Machine-learning estimates for materials that may not exist (not first-principles results):

Within an ML model of the study of adsorption in HSE06 (starting from r2SCAN's structures), the (10-1) surface of Ca8Ag2Sn (C2/m) is found to have an adsorption energy of H by HSE06 of -0.75 eV. Within ML-r2SCAN with hybrid band edges, amorphous Be0.8Al0.2O1.1 on GaAs (remark: a learned potential made the glass; this method failed a lab check) is found to have an electron barrier of 3.07 eV. Within ML-r2SCAN+rVV10, CuInTe₂(001) with a V₃B₄(001) overlayer (remark: this method failed a lab check) is found to have a work of separation of 2.52 J/m². Within ML-DFT (r2SCAN), amorphous Al75As25 oxynitride with 36% N (remark: a learned potential made the glass) is found to have a formation energy of -2.17 eV/atom. Within ML-HSE06 on a learned potential's paths, diffusion of interstitial Tl in tetragonal SnTl₂Se₅ (No. 140) (ion charge: 1, path: the easiest) is found to have a migration barrier of 0.32 eV. Within ML-r2SCAN with HSE06 band edges, a P_Si center in orthorhombic BeSi (No. 61) (remark: further charges may be stable) is found to have a transition level above valence band (0/-1) of 0.92 eV. Se₄₆Te₃₁Ge₂₃ glass was studied in ML-r2SCAN+D3 (remark: a learned potential made the glass), where its formation energy equals -0.06 eV/atom. Zn0.625Mg0.375S0.875Se0.125/ZnS0.4375Se0.5625 on ZnSe(001) was studied in ML-HSE06 + SOC (remark: this method failed a lab check), where its hole barrier from the first layer into the second equals -0.60 eV. Within ML-DFT (r2SCAN), the (1-10) surface of Na14Cd3Nb4O20 (P1) is found to have a surface energy of 0.70 J/m2. Within ML-r2SCAN and r2SCAN+rVV10, tetragonal Ba₄SrTe₅ (No. 139) is found to have an electronic permittivity of 5.36. tetragonal dialuminum tritelluride (No. 136) was studied in ML-DFT (r2SCAN) (remark: without LO-TO splitting), where its highest zone-center phonon equals 377 cm-1. Within ML-r2SCAN+rVV10 with HSE06 band edges, monolayer GeS on Ag(100) (remark: this method failed a lab check) is found to have an electron barrier of 0.78 eV. Within ML-DFT (r2SCAN), orthorhombic Nd₈Co₃B₄₀Ru (No. 55) is found to have a shear modulus of 161 GPa. A (012)-oriented surface of orthorhombic Ta₅ZrTh₂N₆ (No. 16) was studied in ML-DFT (r2SCAN), where its work function equals 3.24 eV. Within ML-DFT (r2SCAN), monoclinic V₄Al₂Sr₃Rb₆O₁₈ (No. 15) is found to have an estimated band gap of 0.84 eV. Within ML-r2SCAN with HSE06 band edges, a TaPd₃/diamond(111) Schottky junction (remark: this method failed a lab check) is found to have an electron barrier of 4.18 eV.